Within ML-DFT-r2SCAN, BaMg2AsN (#123) is found to have a mean electron effective mass of 0.212 electron masses.
Cs2GdYS4 (P-3m1) was studied in ML-r2SCAN+rVV10, where its mean electron effective mass equals 0.56 electron masses.
Zn3AsTe2 (#1) was studied in ML-DFT-r2SCAN, where its mean electron effective mass equals 0.34 electron masses.
Within ML-DFT-r2SCAN, Ba2VO3(AsO4) (#8) is found to have a mean electron effective mass of 7.6 electron masses.
C16H19NO4 (#4) was studied in ML-r2SCAN+rVV10, where its mean electron effective mass equals 8.7 electron masses.
SrBiMnAsO6 (Pc) was studied in ML-r2SCAN+U, where its mean electron effective mass equals 1.10 electron masses.
Within ML-DFT-r2SCAN, ScCuTeS (#14) is found to have a mean electron effective mass of 0.78 electron masses.
RaIn3Bi2IO8 (#123) was studied in ML-DFT-r2SCAN, where its mean electron effective mass equals 0.33 electron masses.
Within ML-r2SCAN+rVV10, C20H10O18As2 (P-1) is found to have a mean electron effective mass of 6.2 electron masses.
Na2AgAlP2 (Ibam) was studied in ML-DFT-r2SCAN, where its mean electron effective mass equals 0.272 electron masses.
Within ML-DFT-r2SCAN, Na2RhH5 (#62) is found to have a mean electron effective mass of 0.78 electron masses.
BaLi2GeF8 (#10) was studied in ML-DFT-r2SCAN, where its mean electron effective mass equals 0.77 electron masses.
Within ML-r2SCAN+rVV10, Be2BrCl3 (Cm) is found to have a mean electron effective mass of 0.51 electron masses.
Within ML-DFT-r2SCAN, Cs2LiCuH4 (Fddd) is found to have a mean electron effective mass of 0.62 electron masses.
Rb2OsOCl5 (#156) was studied in ML-r2SCAN+rVV10, where its mean electron effective mass equals 11.2 electron masses.
Sn6TiSi2S14 (#143) was studied in ML-DFT-r2SCAN, where its mean electron effective mass equals 5.5 electron masses.
Within ML-DFT-r2SCAN, Li20H10S2O3 (C2/m) is found to have a mean electron effective mass of 0.85 electron masses.
Sr3Ga4O9 (R32) was studied in ML-r2SCAN, without spin-orbit coupling, over all directions, where its mean electron effective mass equals 0.39 electron masses.
Within ML-r2SCAN+rVV10, TlErSe2 (#166) is found to have a mean electron effective mass of 0.77 electron masses.
Within ML-r2SCAN+U, Ba2TiPoO6 (#1) is found to have a mean electron effective mass of 1.08 electron masses.
Within ML-r2SCAN+rVV10, K6BrCl2F3 (#161) is found to have a mean electron effective mass of 0.51 electron masses.
Within ML-r2SCAN+U, MnYbNbO6 (#102) is found to have a mean electron effective mass of 21.6 electron masses.
Cs3SmP2S8 (P21/c) was studied in ML-r2SCAN+rVV10, where its mean electron effective mass equals 1.24 electron masses.
Within ML-DFT-r2SCAN, Rb2CrO3 (#15) is found to have a mean electron effective mass of 7.6 electron masses.
Within ML-DFT-r2SCAN, TlLi3Se2 (#12) is found to have a mean electron effective mass of 0.49 electron masses.
Within ML-DFT-r2SCAN, CaPbSe16O33 (Pnma) is found to have a mean electron effective mass of 3.4 electron masses.
Ni2InAlO5 (#63) was studied in ML-r2SCAN+U, where its mean electron effective mass equals 0.35 electron masses.
Mn8H12CuCl4O6V2 (P21/c) was studied in ML-r2SCAN+rVV10, where its mean electron effective mass equals 1.88 electron masses.
Within ML-r2SCAN+rVV10, MgCdZn2S4 (#121) is found to have a mean electron effective mass of 0.221 electron masses.
Within ML-DFT-r2SCAN, Rb3SeF7 (#127) is found to have a mean electron effective mass of 4.4 electron masses.
Cs8As2Te (#71) was studied in ML-r2SCAN+rVV10, where its mean electron effective mass equals 0.31 electron masses.
Na3TiP3O9V (#1) was studied in ML-r2SCAN+U, where its mean electron effective mass equals 5.4 electron masses.